Rough figures, taken from calculations and perturbed at random

A fluorine–silicon defect pair (F(O)–Si(Hf)) in monoclinic HfO₂ (P2₁/c, no. 14) was studied in approximate HSE (remark: some electrons of Si_Hf(-2) may be the host's own), where its binding energy (positive if they attract) (F_O(+1) + Si_Hf(-2) → F_O–Si_Hf(-1)) equals 0.78 eV.

Within approximate HSE, a selenium–titanium defect pair (Se(S)–Ti(Mo)) in 2H-MoS₂ (P6₃/mmc, no. 194) is found to have a binding energy (positive if they attract) (between neutral defects) of 0.15 eV.

B on Si's site next to P on Si's site in α-quartz SiO2 (P3221) was studied in approximate HSE, where its binding energy (positive if they attract) (between neutral defects) equals 5.55 eV.

An oxygen–fluorine defect pair (O(F)–Fᵢ) in fluorite CaF₂ was studied in approximate HSE (remark: O_F–F_i(+2) has rearranged away from the named sites; the host may rearrange around O_F(+2)), where its binding energy (positive if they attract) (O_F(+2) + F_i(0) → O_F–F_i(+2)) equals 0.99 eV.

A cadmium–cadmium defect pair (Cd(Ga)–Cd(Ga)) in GaN was studied in approximate HSE, where its binding energy (positive if they attract) (Cd_Ga(-1) + Cd_Ga(-1) → Cd_Ga–Cd_Ga(-2)) equals -0.55 eV.

A fluorine–magnesium defect pair (F(O)–Mg(Ga)) in β-Ga₂O₃ was studied in approximate HSE, where its binding energy (positive if they attract) (between neutral defects) equals 3.58 eV.

Within approximate HSE, a tellurium–zinc defect pair (Te(P)–Zn(Ga)) in GaP is found to have a binding energy (positive if they attract) (Fermi level at the conduction band's bottom) of 0.63 eV.

A magnesium–yttrium defect pair (Mg(Al)–Y(Al)) in alpha-Al₂O₃ (R3̄c, no. 167) was studied in approximate HSE, where its binding energy (positive if they attract) (Mg_Al(+1) + Y_Al(+1) → Mg_Al–Y_Al(+2)) equals 0.61 eV.

Within approximate HSE, Ca on La's site next to a vacancy of O in rhombohedral LaAlO3 (R-3c) is found to have a binding energy (positive if they attract) (Ca_La(-1) + v_O(0) → Ca_La–v_O(-1)) of 0.2 eV.

Si on La's site next to Y on La's site in hexagonal La2O3 (P-3m1) was studied in approximate HSE, where its binding energy (positive if they attract) (Si_La(+1) + Y_La(0) → Si_La–Y_La(+1)) equals 0.69 eV.

An arsenic–tin defect pair (As(Ga)–Sn(Ga)) in AsGa was studied in approximate HSE, where its binding energy (positive if they attract) (As_Ga(+1) + Sn_Ga(+1) → As_Ga–Sn_Ga(+2)) equals 0.24 eV.

A vacancy of As next to a vacancy of B in cubic BAs (F-43m) was studied in approximate HSE (remark: v_As–v_B can rearrange into a lower defect; v_As(+1) can rearrange into a lower defect), where its binding energy (positive if they attract) (v_As(+1) + v_B(0) → v_As–v_B(+1)) equals 1.73 eV.

Within approximate HSE, an aluminum–strontium defect pair (Al(Zr)–Sr(Zr)) in monoclinic O₂Zr (remark: the host may rearrange around Al_Zr–Sr_Zr(-1); the host may rearrange around Sr_Zr(0)) is found to have a binding energy (positive if they attract) (Al_Zr(-1) + Sr_Zr(0) → Al_Zr–Sr_Zr(-1)) of 1.47 eV.

Within approximate HSE, Be on In's site next to a vacancy of In in zinc-blende InP (F-43m) (remark: Be_In–v_In can rearrange into a lower defect; v_In can rearrange into a lower defect) is found to have a binding energy (positive if they attract) (Be_In(-1) + v_In(-2) → Be_In–v_In(-3)) of 0.09 eV.

Within approximate HSE, a strontium–tantalum defect pair (Sr(Hf)–Ta(Hf)) in ordered Hf₀.₅Zr₀.₅O₂ (Pc, no. 7) (chemically ordered alloy) (remark: the host may rearrange around Sr_Hf–Ta_Hf(+1)) is found to have a binding energy (positive if they attract) (Sr_Hf(0) + Ta_Hf(+1) → Sr_Hf–Ta_Hf(+1)) of 0.35 eV.

An aluminum–fluorine defect pair (Al(Y)–F(O)) in C-type O₃Y₂ was studied in approximate HSE, where its binding energy (positive if they attract) (Al_Y(0) + F_O(0) → Al_Y–F_O(0)) equals 0.81 eV.

Within approximate HSE, a boron–copper defect pair (B(Si)–Cuᵢ) in Si is found to have a binding energy (positive if they attract) (Fermi level at the valence band's top) of 0.73 eV.

Within approximate HSE, B on Al's site next to Zr on Al's site in wurtzite AlN (P63mc) is found to have a binding energy (positive if they attract) (B_Al(0) + Zr_Al(0) → B_Al–Zr_Al(0)) of 0.37 eV.

Within approximate HSE, an aluminum–hafnium defect pair (Al(Ga)–Hf(In)) in GaInO₄Zn (P2/m, no. 10) (chemically ordered alloy) is found to have a binding energy (positive if they attract) (Fermi level at the valence band's top) of -0.05 eV.

Al on Si's site next to interstitial F in 4H-SiC (P63mc) was studied in approximate HSE, where its binding energy (positive if they attract) (between neutral defects) equals 2.72 eV.

Sn on In's site next to a vacancy of In in CuAu-I ordered InGaAs2 (P-4m2) (an ordered alloy) was studied in approximate HSE (remark: Sn_In–v_In can rearrange into a lower defect; v_In can rearrange into a lower defect), where its binding energy (positive if they attract) (Sn_In(+1) + v_In(-2) → Sn_In–v_In(-1)) equals 0.5 eV.

Within approximate HSE, a titanium–vacancy defect pair (Ti(Si)–Vac(Si)) in β-N₄Si₃ (remark: the host may rearrange around Ti_Si–v_Si(-1); Ti_Si–v_Si can rearrange into a lower defect; v_Si can rearrange into a lower defect) is found to have a binding energy (positive if they attract) (Ti_Si(0) + v_Si(-1) → Ti_Si–v_Si(-1)) of 0.39 eV.

Within approximate HSE, a magnesium–hydrogen defect pair (Mg(C)–Hᵢ) in C (Fd3̄m, no. 227) is found to have a binding energy (positive if they attract) (Mg_C(0) + H_i(+1) → Mg_C–H_i(+1)) of 3.46 eV.

Within approximate HSE, a carbon–hydrogen defect pair (C(N)–Hᵢ) in hexagonal BN is found to have a binding energy (positive if they attract) (C_N(-1) + H_i(+1) → C_N–H_i(0)) of 3.11 eV.